These calculated values have been blurred a little, so none is exact

zircon-type ZrSiO4, first-neighbour pair formed by N at a site normally held by O and a single N atom replacing O by approximate HSE06 (remark: N_O–N_O(+4) may not be converged; the host may rearrange around N_O–N_O(+3); the host may rearrange around N_O–N_O(+4)) -> thermodynamic charge transition level (+4/+3) from the valence band 0.71 eV
zinc-blende GaAs, complex of As on the Ga site and B in place of one Ga atom by approximate HSE06 -> binding energy of the +2 complex 0.55 eV
wurtzite GaN (P63mc), iron in place of one gallium atom paired with phosphorus substituting for nitrogen by approximate HSE06 -> location of ε(+1/0) above the valence band edge 1.06 eV
monoclinic HfO2 (P21/c), C_O-C_O complex by approximate HSE06 (remark: a level of C_O–C_O may be missing) -> charge-neutral pair binding energy 5.22 eV
Si3N4 (P63/m), +1 state of Fe on interstitial sites, β-phase, unpaired electrons: 3 by approximate r2SCAN -> migration barrier (along [0 0 1]) 1.02 eV
cubic Y2O3 (Ia-3), Al on Y's site next to a vacancy of Y by approximate HSE06 (remark: the host may rearrange around Al_Y–v_Y(-1)) -> charge transition level (-1/-3) below the conduction band minimum 3.66 eV
zinc-blende InP, N_P-V_P complex by approximate HSE06 -> binding energy in the neutral charge state 0.39 eV
monoclinic ZrO2, Mg_Zr-H_i complex by approximate HSE06 -> binding energy (positive if they attract) (between neutral defects) 3.92 eV
germanium, B on Ge's site next to S on Ge's site by approximate HSE06 -> binding energy evaluated at the conduction band's bottom -0.28 eV
2H-MoS2, complex of the V_Mo defect and Nb substituting for Mo at nearest-neighbour separation by approximate HSE06 -> binding energy for Nb_Mo(-1) + v_Mo(-1) → Nb_Mo–v_Mo(-2) 0.2 eV
α-quartz SiO2, C on O's site next to interstitial K by approximate HSE06 -> pair binding energy at total charge -1 3.12 eV
HfZrO4 (Pc), Al_Hf-Al_Hf pair, an ordered alloy by approximate HSE06 -> binding energy of the -2 complex 0.18 eV
hexagonal La2O3, interstitial H next to interstitial O by approximate HSE06 (remark: the host may rearrange around H_i–O_i(-3); H_i–O_i(-3) may not be converged) -> binding energy for H_i(-1) + O_i(-2) → H_i–O_i(-3) -0.15 eV
rock-salt MgO, Cl substituting O and migrating via a O vacancy carrying total charge +1 by approximate r2SCAN (remark: At the highest saddle the closed shell isn't the lowest electronic state) -> migration barrier (in all three dimensions) 4.96 eV
C (Fd-3m), N_C + V_C complex, q = -1, diamond-cubic, unpaired electrons: 2 by approximate r2SCAN (remark: If the spin changes on the way, to 0 unpaired electrons, the barrier in r2SCAN could be as low as 5.76 eV; If the spin changes on the way, to 0 unpaired electrons, the barrier in HSE06 could be as low as 6.05 eV, or lower if opposite spins part) -> kinetic barrier to long-range diffusion (in all three dimensions) 6.66 eV
SiC (F-43m), migration of interstitial Ta, 3C, charge +1 by approximate r2SCAN (remark: r2SCAN's barrier changed by -0.30 eV from the smaller supercell to the larger, so it may not be converged in the cell's size; In r2SCAN, at the lowest form, the triplet lies only +0.33 eV from the closed shell before it relaxes, and it has a path only in the smaller cell) -> migration barrier (in all three dimensions) 1.24 eV
diamond cubic Si (Fd-3m), gallium at a silicon site paired with indium substituting for silicon by approximate HSE06 -> fixed-charge binding energy (q = -1) 0.43 eV
HfSiO4 (I41/amd), Al on Si's site next to N on O's site by approximate HSE06 -> thermodynamic charge transition level (-1/-2) from the valence band 3.04 eV
tetragonal rutile SnO2, Zn_Sn substitutional defect adjacent to Sb on the Sn sublattice by approximate HSE06 -> charge-conserving binding energy for Sb_Sn(+1) + Zn_Sn(0) → Sb_Sn–Zn_Sn(+1) 0.59 eV
zinc-blende GaP, missing Ga atom beside a N_P substitution by approximate HSE06 (remark: N_P–v_Ga can rearrange into a lower defect) -> -2/-3 ionization level above the VBM 0.82 eV
wurtzite ZnO, substitutional Ag on the Zn site as a nearest neighbour of Li substituting for Zn by approximate HSE06 (remark: a level of Li_Zn(0) may be missing; Li_Zn probably holds its hole too weakly here) -> binding energy with the Fermi level at the valence band's top 0.34 eV
TiO2 (I41/amd), N_i(+3), anatase by approximate r2SCAN -> long-range migration barrier (in all three dimensions) 1.38 eV
ZnS (F-43m), K(i), q = +1, zinc-blende by approximate r2SCAN (remark: The lowest form's or the saddle's largest moves, in the smaller cell and then in HSE06, add up to over 0.8 Å, so HSE06's value is less sure) -> migration enthalpy (in all three dimensions) 0.38 eV
bulk hexagonal BN, Si in interstitial configuration with charge +2 by approximate r2SCAN -> energy barrier for diffusion (excluding formation) (within the (0 0 1) plane) 0.43 eV
Y3Al5O12 (Ia-3d), Au on interstitial sites carrying total charge +1, garnet by approximate r2SCAN -> migration barrier (in all three dimensions) 0.57 eV
bixbyite In2O3, W_In substitution beside carbon substituting for oxygen by approximate HSE06 (remark: a level of C_O–W_In may be missing) -> neutral complex dissociation energy 2.51 eV
β-Ga2O3, Li on Ga's site next to interstitial Li by approximate HSE06 (remark: the host may rearrange around Li_Ga–Li_i(+2)) -> binding energy evaluated at the host's own trapped hole's level 0.39 eV
wurtzite AlN, Ga_Al substitution next to a H atom at an interstitial site by approximate HSE06 -> neutral complex dissociation energy -0.21 eV
GaSb, Ca_int, q = +2, zinc-blende by approximate HSE06 -> hopping barrier for long-range diffusion (in all three dimensions) 1.83 eV